Machine-learning estimates, not calculations

| crystal | space group | case | theory | remark | result |
|---|---|---|---|---|---|
| m-ZrO2 | - | Te_O-C_i complex | ML-predicted HSE06 | shallow levels aren't counted | energy of the +1/0 transition above the valence band top 2.98 eV |
| zinc-blende ZnSe | F-43m | Ta_Zn substitution beside a Sc_Zn substitution | surrogate HSE06 | - | charge-neutral pair binding energy 0.58 eV |
| wurtzite AlN | P63mc | substitutional B on the Al sublattice next to O at a N site | ML-estimated HSE06 | - | pair binding energy at total charge -1 0.9 eV |
| rock-salt MgO | - | nearest-neighbor pair of Y replacing a Mg atom and a Mn atom occupying a Mg site | estimated HSE06 | shallow levels aren't counted | +1/0 ionization level above the VBM 5.19 eV |
| wurtzite BeO | - | vacancy of Be next to interstitial Fe | ML-estimated HSE06 | shallow levels aren't counted | thermodynamic +2/+1 level above the valence band 1.71 eV |
| zinc-blende InP | - | Mo_i with charge +3 | ML-predicted r2SCAN | - | rate-limiting migration barrier 1.7 eV |
| germanium | - | single O atom replacing Ge adjacent to Li at an interstitial site | ML-predicted HSE06 | - | binding energy (positive if they attract) (O_Ge(-1) + Li_i(+1) → O_Ge–Li_i(0)) 1.1 eV |
| zinc-blende GaAs | - | first-neighbour pair formed by a single H interstitial and Cl at a site normally held by As | ML-HSE06 | - | binding energy at E_F = the valence band's top -0.22 eV |
| zinc-blende CdTe | - | nearest-neighbour configuration of a single S atom replacing Te and an interstitial H atom | surrogate HSE06 | - | neutral binding energy 0.61 eV |
| rock-salt TaC | - | Re_Ta with a neighbouring V_Ta | estimated r2SCAN | - | hopping barrier for long-range diffusion 5.03 eV |
| cuprite Cu2O | - | Te occupying one O site paired with a single Na atom replacing Cu at nearest-neighbour distance | ML-predicted HSE06 | shallow levels aren't counted | transition level above valence band (+3/+2) 0.1 eV |
| rhombohedral LaAlO3 | - | complex of arsenic in place of one oxygen atom and hafnium in place of one lanthanum atom | ML-estimated HSE06 | - | defect-pair binding energy for As_O(+5) + Hf_La(+1) → As_O–Hf_La(+6) 0.21 eV |
| hexagonal La2O3 | P-3m1 | nearest-neighbour configuration of B on the La sublattice and the Mo-on-La substitution | estimated HSE06 | - | binding energy (positive if they attract) (B_La(0) + Mo_La(+3) → B_La–Mo_La(+3)) 0.87 eV |
| Hf0.5Zr0.5O2 in hafnia's polar orthorhombic form, with Hf and Zr in alternate (001) planes | - | K occupying one Zr site and substitutional Zn on the Zr site side by side | estimated HSE06 | shallow levels aren't counted | -2/-3 transition level relative to the CBM (downward) 4.04 eV |
| diamond cubic Si | - | carbon interstitial beside an Ag_Si substitution | ML-predicted HSE06 | shallow levels aren't counted | (0/-1) level measured from the valence band maximum 0.63 eV |
| bixbyite In2O3 | - | As at a site normally held by O adjacent to a single Be atom replacing In | ML-HSE06 | - | binding energy (positive if they attract) (between neutral defects) 2.69 eV |